Surrogate-model predictions for known or invented materials (not calculations):

According to ML-r2SCAN meta-GGA, amorphous SiO2/HfO2 with an oxide layer of 75% Sr and 25% Pb (remark: a learned potential made the glass; this method failed a lab check; the HfO2 is largely crystalline) has a threshold shift of -1.16 V. At the ML-r2SCAN meta-GGA level, Mg3Sc5Cu4Te9AsSe2 (space group No. 2) shows a mean linear thermal expansion at 300 K of 13 ppm/K.